Calculated results with some random noise added

approximate HSE06 gives zinc replacing an aluminum atom paired with the aluminum vacancy in corundum (Al2O3) (remark: Zn_Al–v_Al(+2) can rearrange into a lower defect; Zn_Al–v_Al(+1) can rearrange into a lower defect; Zn_Al–v_Al can rearrange into a lower defect) a transition level above valence band (+2/+1) of 0.38 eV. approximate HSE06 gives Te on Si's site next to a vacancy of Si in diamond cubic Si a transition level above valence band (-1/-2) of 1.3 eV. approximate r2SCAN gives Cl_int [+1] in 3C-SiC a diffusion barrier (in all three dimensions) of 1.38 eV. approximate HSE06 predicts that a nearest-neighbor pair of Ta replacing a Zr atom and N substituting for O in m-ZrO2 (remark: N_O–Ta_Zr(+6) may not be converged) has a ε(+6/+5) − E_V of 0.23 eV. approximate HSE06 gives the La_Hf-Sr_Hf complex in HfZrO4 in Pc (an ordered alloy) (remark: the host may rearrange around La_Hf–Sr_Hf(+1)) a transition level above valence band (+1/0) of 0.62 eV. approximate HSE06 gives the nearest-neighbour configuration of substitutional N on the O site and an extra Cu atom between lattice sites in m-HfO2 a binding energy (Fermi level at mid-gap) of 0.85 eV. approximate r2SCAN predicts that the 0 state of the S_O-V_O pair in GeO2 (α-quartz) (remark: The program warned of excitonic_instability at the lowest form or on the highest hop, so an electronic state may not be the lowest; At the highest saddle the closed shell isn't the lowest electronic state) has an energy barrier for diffusion (excluding formation) (along [0 0 1]) of 3.32 eV. approximate HSE06 gives a complex of S at an O site and an extra, interstitial Li atom in α-quartz SiO2 in P3221 (remark: the host may rearrange around S_O–Li_i(0)) a neutral binding energy of -0.05 eV. approximate HSE06 predicts that Si on Hf's site next to a vacancy of Hf in zircon-type HfSiO4 (remark: the host may rearrange around Si_Hf–v_Hf(+1)) has a +1/0 level relative to the VBM of 0.66 eV. approximate HSE06 predicts that a complex of sulfur in place of one arsenic atom and tin in place of one gallium atom in zinc-blende GaAs has a pair binding energy for a Fermi level at the conduction band's bottom of 0.46 eV. approximate HSE06 predicts that C on Ga's site next to Cd on Ga's site in wurtzite GaN has a binding energy (positive if they attract) (C_Ga(+1) + Cd_Ga(0) → C_Ga–Cd_Ga(+1)) of 1.37 eV. approximate r2SCAN gives Mg atom at an interstitial site, q = +2 in crystalline InGaZnO4, with Ga and Zn ordered in rows an activation energy for migration (along [0 1 0]) of 1.05 eV.